{"compound": "lithium(110) on top of zirconium disilicide (111)", "method": "ML-r2SCAN+rVV10", "remark": "this method failed a lab check", "work of separation [J/m²]": 1.79}
{"compound": "molybdenum(110) on top of zirconium monosilicide (111)", "method": "ML-r2SCAN+rVV10", "remark": "this method failed a lab check", "work of separation [J/m²]": 4.05}
{"compound": "iridium(001) on top of ditungsten carbide (111)", "method": "ML-r2SCAN+rVV10", "remark": "this method failed a lab check", "work of separation [J/m²]": 4.91}
{"compound": "osmium(0001) on top of niobium disilicide (0001)", "method": "ML-r2SCAN+rVV10", "remark": "this method failed a lab check", "work of separation [J/m²]": 5.35}
{"compound": "lithium(110) on top of tungsten disilicide (001)", "method": "ML-r2SCAN+rVV10", "remark": "this method failed a lab check", "work of separation [J/m²]": 2.42}
{"compound": "copper(001) on top of calcium zirconate (001)", "method": "ML-r2SCAN+rVV10", "remark": "this method failed a lab check", "work of separation [J/m²]": 1.19}
{"compound": "Cu3Au(111) on top of B-terminated scandium diboride (0001)", "method": "ML-r2SCAN+rVV10", "remark": "this method failed a lab check", "work of separation [J/m²]": 3.75}
{"compound": "rhenium(0001) on top of Zr-terminated strontium zirconate (010)", "method": "ML-r2SCAN+rVV10", "remark": "this method failed a lab check", "work of separation [J/m²]": 1.59}
{"compound": "aluminum(001) on top of B-terminated ditantalum boride (001)", "method": "ML-r2SCAN+rVV10", "remark": "this method failed a lab check", "work of separation [J/m²]": 3.36}
{"compound": "tin(100) on top of yttrium orthoaluminate (100)", "method": "ML-r2SCAN+rVV10", "remark": "this method failed a lab check", "work of separation [J/m²]": 0.74}
{"compound": "CuPd(110) on top of 4H-type silicon carbide (10−10)", "method": "ML-r2SCAN+rVV10", "remark": "this method failed a lab check", "work of separation [J/m²]": 3.16}
{"compound": "titanium nitride (001) on top of niobium pentoxide (100)", "method": "ML-r2SCAN+rVV10", "remark": "this method failed a lab check", "work of separation [J/m²]": 1.39}
{"compound": "Os(0001) on Ti2N(111) (anti-rutile structure)", "method": "ML-r2SCAN+rVV10", "remark": "this method failed a lab check", "work of separation [J/m²]": 4.27}
{"compound": "niobium(110) on top of cadmium fluoride (110)", "method": "ML-r2SCAN+rVV10", "remark": "this method failed a lab check", "work of separation [J/m²]": 2.20}
{"compound": "strontium(111) on top of strontium orthotitanate (001)", "method": "ML-r2SCAN+rVV10", "remark": "this method failed a lab check", "work of separation [J/m²]": 0.95}
{"compound": "lead(111) on top of tantalum(V) nitride (110)", "method": "ML-r2SCAN+rVV10", "remark": "this method failed a lab check", "work of separation [J/m²]": 0.66}
{"compound": "lead(111) on top of Ta-terminated tungsten carbide-type tantalum nitride (10−11)", "method": "ML-r2SCAN+rVV10", "remark": "this method failed a lab check", "work of separation [J/m²]": 2.32}
{"compound": "In(101) on TiSi2(111) (C49 structure)", "method": "ML-r2SCAN+rVV10", "remark": "this method failed a lab check", "work of separation [J/m²]": 1.26}
{"compound": "CoAl(110) on WB(110) (α-MoB structure)", "method": "ML-r2SCAN+rVV10", "remark": "this method failed a lab check", "work of separation [J/m²]": 3.82}
{"compound": "bismuth(0001) on top of magnesium fluoride (100)", "method": "ML-r2SCAN+rVV10", "remark": "this method failed a lab check", "work of separation [J/m²]": 0.19}
{"compound": "Al(001) on Ti-ended PbTiO3(100) (tetragonal perovskite structure)", "method": "ML-r2SCAN+rVV10", "remark": "this method failed a lab check", "work of separation [J/m²]": 1.34}
{"compound": "aluminum(001) on top of potassium chloride (001)", "method": "ML-r2SCAN+rVV10", "remark": "this method failed a lab check", "work of separation [J/m²]": 0.22}
{"compound": "nickel(111) on top of diniobium carbide (01−11)", "method": "ML-r2SCAN+rVV10", "remark": "this method failed a lab check", "work of separation [J/m²]": 4.18}
{"compound": "barium(110) on top of β-gallia-type gallium oxide (010)", "method": "ML-r2SCAN+rVV10", "remark": "this method failed a lab check", "work of separation [J/m²]": 2.22}